Surrogate-model predictions

ML-estimated r2SCAN+rVV10 gives R-3m CuInO2(01-12) on C2/m NiPS3(001) an ideal work of separation of 0.48 J/m^2.
ML-estimated r2SCAN+rVV10 predicts that Rb2P3 (111) with a Pt2Si3 (0001) overlayer (remark: this method failed a lab check: work of separation) has an ideal work of separation of 0.98 J/m^2.
ML-estimated r2SCAN+rVV10 gives Pm-3m PrHg(111) on Pm-3m ZrRu(110) an ideal work of separation of 2.63 J/m^2.
ML-estimated r2SCAN+rVV10 gives Pm-3m LaZn(110) on Pm-3m HoHg(100) an ideal work of separation of 2.18 J/m^2.
ML-estimated r2SCAN+rVV10 predicts that Ba(110) on SrF2(111) (fluorite structure) (remark: this method failed a lab check: a work of adhesion's change between two substrates) has an ideal work of separation of 0.37 J/m^2.
ML-estimated r2SCAN+rVV10 gives I4/mmm Ba2ZrO4(001) on P42/mnm SnO2(100) an ideal work of separation of 0.71 J/m^2.
ML-estimated r2SCAN+rVV10 predicts that K2O (111) with a HgF2 (110) overlayer has an ideal work of separation of 1.08 J/m^2.
ML-estimated r2SCAN+rVV10 predicts that Ta6S (001) with a V2AlC (0001) overlayer has an ideal work of separation of 4.43 J/m^2.
ML-estimated r2SCAN+rVV10 gives Zr3O (10-11) with a NbAu2 (10-10) overlayer an ideal work of separation of 3.87 J/m^2.
ML-estimated r2SCAN+rVV10 gives BaSnO3 (100) with a Ba2CaWO6 (110) overlayer an ideal work of separation of 2.98 J/m^2.
ML-estimated r2SCAN+rVV10 gives MoSe2 (0001) with a Cu (111) overlayer (remark: this method failed a lab check: work of separation) an ideal work of separation of 0.97 J/m^2.
ML-estimated r2SCAN+rVV10 predicts that Pm-3m LuPd(100) on I4/mcm Co2B(101) has an ideal work of separation of 4.49 J/m^2.
ML-estimated r2SCAN+rVV10 predicts that ScNiSb (100) with an AuZn (100) overlayer (remark: this method failed a lab check: work of separation) has an ideal work of separation of 2.39 J/m^2.
ML-estimated r2SCAN+rVV10 gives Pnma NiSi(001) on I41/amd HfSiO4(110) (remark: this method failed a lab check: work of separation) an ideal work of separation of 1.02 J/m^2.
ML-estimated r2SCAN+rVV10 predicts that P6/mmm La10Si8O3(10-10) on I4/mmm WSi2(001) has an ideal work of separation of 2.41 J/m^2.
ML-estimated r2SCAN+rVV10 gives NbPd3 (001) with a CuAu3 (110) overlayer an ideal work of separation of 3.75 J/m^2.